Rough figures, taken from calculations and perturbed at random

- aluminium nitride (AlN), substitutional S on the N site next to substitutional Zn on the Al site: approximate HSE06 pair binding energy (isolated defects minus complex) for S_N⁺¹ + Zn_Al⁻¹ -> (S_N-Zn_Al)⁰ 1.12 eV
- 4H-SiC (space group P63mc), P on Si's site next to a vacancy of Si: approximate HSE06 (remark: P_Si–v_Si can rearrange into a lower defect; v_Si can rearrange into a lower defect) pair binding energy (isolated defects minus complex) for P_Si⁺¹ + V_Si⁻² -> (P_Si-V_Si)⁻¹ 1.21 eV
- gallium mononitride (GaN), substitutional In on the Ga site next to an interstitial Be atom: approximate HSE06 pair binding energy (isolated defects minus complex) for neutral pair from neutral constituents 0.26 eV
- baddeleyite-type hafnium(IV) oxide, substitutional Sr on the Hf site next to an interstitial H atom: approximate HSE06 (remark: the host may rearrange around Sr_Hf(0)) pair binding energy (isolated defects minus complex) for neutral pair from neutral constituents 4.87 eV
- beta-gallium sesquioxide (space group C2/m), substitutional N on the O site next to substitutional Ti on the Ga site: approximate HSE06 pair binding energy (isolated defects minus complex) for Fermi level at the conduction band minimum -0.27 eV
- rhombohedral perovskite lanthanum aluminium oxide, substitutional Sr on the La site next to an O vacancy: approximate HSE06 pair binding energy (isolated defects minus complex) for neutral pair from neutral constituents 3.88 eV
- zinc-blende SiGe (space group F-43m), vacancy of Si next to interstitial H, an ordered alloy: approximate HSE06 pair binding energy (isolated defects minus complex) for V_Si⁰ + H_i⁺¹ -> (V_Si-H_i)⁺¹ 1.11 eV
- zinc monoxide (ZnO), substitutional F on the O site next to substitutional Na on the Zn site: approximate HSE06 (remark: a level of Na_Zn may be missing) pair binding energy (isolated defects minus complex) for neutral pair from neutral constituents 3.66 eV
- bixbyite diindium trioxide, substitutional Mo on the In site next to an interstitial H atom: approximate HSE06 pair binding energy (isolated defects minus complex) for neutral pair from neutral constituents -0.89 eV
- α-quartz silicon(IV) oxide, substitutional Mg on the Si site next to substitutional P on the Si site: approximate HSE06 (remark: the host may rearrange around Mg_Si–P_Si(+2); the host may rearrange around Mg_Si(+1); a lower state of Mg_Si(+1) may be missing) pair binding energy (isolated defects minus complex) for Fermi level at the valence band maximum 0.41 eV
- zircon (ZrSiO4), substitutional F on the O site next to an interstitial H atom: approximate HSE06 pair binding energy (isolated defects minus complex) for neutral pair from neutral constituents 3.45 eV
- cubic boron nitride, substitutional Be on the B site next to substitutional O on the N site: approximate HSE06 pair binding energy (isolated defects minus complex) for Be_B⁻¹ + O_N⁺¹ -> (Be_B-O_N)⁰ 1.52 eV
- 2H-tungsten(IV) sulfide (space group P6_3/mmc), substitutional C on the S site next to substitutional Mo on the W site: approximate HSE06 pair binding energy (isolated defects minus complex) for C_S⁰ + Mo_W⁰ -> (C_S-Mo_W)⁰ -0.06 eV
- germanium (Ge), Ga on a lattice site next to P on a lattice site: approximate HSE06 pair binding energy (isolated defects minus complex) for Fermi level in the middle of the gap 0.92 eV
- hafnium zirconate (HfZrO4) (space group Pc), substitutional Ti on the Hf site next to substitutional Y on the Hf site, ordered alloy phase: approximate HSE06 pair binding energy (isolated defects minus complex) for Ti_Hf⁰ + Y_Hf⁰ -> (Ti_Hf-Y_Hf)⁰ 0.27 eV
- α-aluminum(III) oxide (space group R-3c), interstitial H atom next to an O self-interstitial: approximate HSE06 pair binding energy (isolated defects minus complex) for neutral pair from neutral constituents 2.85 eV
- cubic diamond (carbon), Be on a lattice site next to a C self-interstitial: approximate HSE06 pair binding energy (isolated defects minus complex) for Fermi level at the conduction band minimum -0.21 eV
- 2H-WSe2 (space group P63/mmc), interstitial H next to interstitial H: approximate HSE06 pair binding energy (isolated defects minus complex) for Fermi level at the conduction band minimum 2.19 eV
- zinc blende boron monoarsenide, substitutional Si on the As site next to a B vacancy: approximate HSE06 pair binding energy (isolated defects minus complex) for neutral pair from neutral constituents 0.69 eV
- 2H-MoS2 (space group P63/mmc), Nb on Mo's site next to O on S's site: approximate HSE06 pair binding energy (isolated defects minus complex) for Fermi level at the valence band maximum 0.34 eV
- disilicon dinitride oxide (Si2N2O) (space group Cmc2_1), substitutional F on the O site next to substitutional P on the Si site: approximate HSE06 pair binding energy (isolated defects minus complex) for F_O⁻¹ + P_Si⁺¹ -> (F_O-P_Si)⁰ 2.2 eV
- monoclinic ZrO2 (space group P21/c), N on O's site next to Sr on Zr's site: approximate HSE06 pair binding energy (isolated defects minus complex) for N_O⁺⁴ + Sr_Zr⁻¹ -> (N_O-Sr_Zr)⁺³ 2.47 eV
- anatase titanium(IV) oxide, substitutional Al on the Ti site next to an interstitial H atom: approximate HSE06 pair binding energy (isolated defects minus complex) for Al_Ti⁰ + H_i⁺¹ -> (Al_Ti-H_i)⁺¹ 0.14 eV
- elemental silicon (Si), Sb on a lattice site next to Te on a lattice site: approximate HSE06 pair binding energy (isolated defects minus complex) for Sb_Si⁺¹ + Te_Si⁺¹ -> (Sb_Si-Te_Si)⁺² -0.37 eV